Surrogate-model predictions

[surrogate HSE06] Hf0.5Zr0.5O2 in hafnia's polar orthorhombic form, with Hf and Zr in alternate (001) planes, Al on the Hf site next to substitutional K on the Hf sublattice: binding energy (positive if they attract) (Al_Hf(-1) + K_Hf(0) → Al_Hf–K_Hf(-1)) = 1.62 eV
[surrogate r2SCAN] monoclinic HfO2, vacancy-assisted I on O sites (with V_O) [+3]: migration barrier = 2.65 eV
[ML-estimated HSE06] zinc-blende AlAs, complex of C substituting for As and a N_i interstitial: charge-conserving binding energy for C_As(-1) + N_i(0) → C_As–N_i(-1) = 0.58 eV
[ML-predicted HSE06] wurtzite GaN, empty Ga lattice site next to the Li-on-Ga substitution: binding energy associated with Li_Ga(0) + v_Ga(+1) → Li_Ga–v_Ga(+1) = 1.85 eV
[ML-estimated HSE06] low quartz (SiO2), Cu interstitial paired with the P-on-O substitution at nearest-neighbour distance: binding energy for P_O(+1) + Cu_i(+1) → P_O–Cu_i(+2) = -0.33 eV
[ML-estimated HSE06] β-Si3N4, first-neighbour pair formed by an extra O atom between lattice sites and one Zn atom in place of a host Si atom: pair binding energy for a Fermi level at the conduction band's bottom = -1.38 eV
[ML-predicted HSE06] monoclinic ZrO2 (P21/c), P on O's site next to Te on O's site: energy gain upon P_O(-1) + Te_O(0) → P_O–Te_O(-1) = 0.59 eV
[ML-HSE06] α-Al2O3, Sn occupying one Al site next to Ta occupying one Al site (remark: shallow levels aren't counted): +2/+1 ionization level above the VBM = 4.41 eV
[surrogate HSE06 hybrid DFT] zinc-blende gallium monophosphide, Nb dopant on a Ga site paired with a vanadium interstitial defect: binding energy (positive if they attract) (Nb_Ga(0) + vanadium_i(+1) → Nb_Ga–vanadium_i(+1)) = 0.72 eV
[ML-estimated HSE06] zinc-blende ZnTe, nearest-neighbour pair of interstitial C and the As_Zn substitutional defect: E_B (neutral) = 0.97 eV
[estimated r2SCAN] Ag (Fm-3m), vacancy-mediated Be diffusion, fcc, on Ag's site, paired with a vacancy of Ag: hopping barrier for long-range diffusion = 0.48 eV
[surrogate HSE06] 2H-WS2 (P63/mmc), one Ti atom in place of a host W atom and C at a site normally held by S side by side: association energy for C_S(0) + Ti_W(0) → C_S–Ti_W(0) = 0.3 eV